Estimates, from a fitted model

Columns: ML-estimated modulus of compression [GPa]; ML-estimated volume per atom V₀ [Å³]
Al0.89B1.96Ga0.04: 171 8.66
Zr₅Se₈ (C2/m, No. 12): 64 23.0
SiGeO4: 45.4 12.83
BrCl7Rb2: 10.4 30.0
Ir₂Sn₂.₂₅Si₀.₇₅Se₃: 115 21.2
MgErTe₃: 38.3 30.7
Hg₁.₆Mn₀.₄IO: 34.0 25.6
Ir₂O: 288 12.60
Tb2Ti20Mn3Si5C12: 163 13.13
MoGeFe: 200 13.62
ScS2: 74 19.68
Rb₄Pt₂₄: 169 18.05
Zr₀.₉Ti₀.₁V₂: 128 16.93
B₂Sn₂O₇: 160 10.49
YTaS₄: 60 22.0
Ca₀.₃Mg₀.₉₈₇Fe₀.₀₁Mn₀.₀₀₂C₂.₇₀₁O₆: 67 11.73
BaTiGe₃O₉: 101 14.12
NaGe2AuO6: 62 13.13
YbBe2Si2: 93 14.91
In₂Se₅: 23.1 27.5
V₂Ru₅: 272 13.58
Ce₀.₉Ni₀.₁: 24.9 31.0
In₀.₅₃₉Nb₀.₉Ta₂.₁Te₄: 61 25.6
Sr₂Mn₀.₉₈Zn₀.₀₂GaO₅.₅: 140 12.31